Machine-learning estimates, not calculations

formula & method & remark & work of separation W_sep [J m⁻²] \\
\hline
Pm-3m PbTiO3(110) on Immm RbO(013) & ML-r2SCAN+rVV10 & - & 0.4 \\
Zr3AlN (010) (Cmcm) deposited on Zr5Al3C (10-10) (P63/mcm) & ML-r2SCAN+rVV10 & - & 3.6 \\
Fd-3m ScNi2(111) on P63/mmc Ta2GaC(0001) & ML-r2SCAN+rVV10 & - & 5.2 \\
R-3m BaTiF6(10-10) on P-421m BaSe3(001) & ML-r2SCAN+rVV10 & - & 0.4 \\
Pt (111) (Fm-3m) deposited on NbPd3 (112) (I4/mmm) & ML-r2SCAN+rVV10 & - & 4.9 \\
Pnma Cr3C(010) on Im-3m Mo(110) & ML-r2SCAN+rVV10 & - & 5.9 \\
TiB2 (0001) (P6/mmm) deposited on Co2Si (100) (Pnma) & ML-r2SCAN+rVV10 & - & 5.7 \\
Pnnm Ti2Se(010) on R3m GeTe(11-20) & ML-r2SCAN+rVV10 & this method failed a lab check: work of separation & 2.1 \\
Co2AlSi2 (11-20) (P-3m1) deposited on Hf2Si (001) (I4/mcm) & ML-r2SCAN+rVV10 & - & 4 \\
TiC (100) (Fm-3m) deposited on V3S (110) (I-42m) & ML-r2SCAN+rVV10 & - & 4.2 \\
CdF2 (110) (Fm-3m) deposited on Ga2AsP (001) (P-4m2) [zincblende (100)] & ML-r2SCAN+rVV10 & - & 1.4 \\
Nb2GaC (0001) (P63/mmc) deposited on GaAs (110) (F-43m) & ML-r2SCAN+rVV10 & this method failed a lab check: work of separation & 3 \\
MgSc2S4 (110) (Fd-3m) deposited on Cu2GeSe3 (010) (Cc) & ML-r2SCAN+rVV10 & - & 0.7 \\
Li (110) (Im-3m) deposited on Ca3BiN (110) (Pm-3m) & ML-r2SCAN+rVV10 & this method failed a lab check: work of separation & 1.1 \\
Im-3m Mo(110) on I41/a CaMoO4(001) & ML-r2SCAN+rVV10 & this method failed a lab check: work of separation & 1.7 \\
Pt (100) (Fm-3m) deposited on MgAl2O4 (100) (Fd-3m) & ML-r2SCAN+rVV10 & this method failed a lab check: work of separation & 1.7 \\
Ni2Si (101) (Pnma) deposited on TiTc (111) (Pm-3m) & ML-r2SCAN+rVV10 & - & 4.5 \\
Cu (100) (Fm-3m) deposited on YB12 (110) (Fm-3m) & ML-r2SCAN+rVV10 & - & 3.6 \\
Cr3C2 (001) (Pnma) deposited on AlInN2 (100) (Pmc21) [wurtzite (11-20)] & ML-r2SCAN+rVV10 & this method failed a lab check: work of separation & 3 \\
MoSe2 (0001) (P63/mmc) deposited on FeGa3 (111) (P42/mnm) & ML-r2SCAN+rVV10 & - & 0.7 \\
film of La (111) on Y2Si2O7 (110) & ML-r2SCAN+rVV10 & this method failed a lab check: a work of adhesion's change between two substrates & 1.2 \\
KBr (100) (Fm-3m) deposited on PrOI (001) (P4/nmm) & ML-r2SCAN+rVV10 & - & 0.2 \\
CoSn (0001) (P6/mmm) deposited on ZrSiS (001) (P4/nmm) & ML-r2SCAN+rVV10 & - & 1.4 \\
CuS2 (110) (Pa-3) deposited on Ca3SnO (110) (Pm-3m) & ML-r2SCAN+rVV10 & this method failed a lab check: work of separation & 2.2 \\
Ta3B2 (100) (P4/mbm) deposited on RuO2 (100) (P42/mnm) & ML-r2SCAN+rVV10 & - & 4.7 \\
Mo3B2 (100) (P4/mbm) deposited on Y2BiO2 (001) (I4/mmm) & ML-r2SCAN+rVV10 & - & 2.9 \\
Pm-3m SmRh(111) on P63/mcm Zr5Al3C(0001) & ML-r2SCAN+rVV10 & - & 3.7 \\
film of Al (111) on Ta-terminated Ta2B (001) & ML-r2SCAN+rVV10 & this method has passed no lab check, and failed one on pairs that react & 3.6 \\
P4/mbm Hf3Ge2(110) on P3121 AlPO4(10-10) & ML-r2SCAN+rVV10 & this method failed a lab check: work of separation & 1.6 \\
Tl2PtCl6 (111) (Fm-3m) deposited on ScVO4 (100) (I41/amd) & ML-r2SCAN+rVV10 & - & 0.4 \\
TmTl (110) (Pm-3m) deposited on PdAs2 (110) (Pa-3) & ML-r2SCAN+rVV10 & - & 2.2 \\
P-3m1 Co2AlSi2(01-11) on I4/mmm Ba2ZrO4(001) & ML-r2SCAN+rVV10 & this method failed a lab check: work of separation & 1.1 \\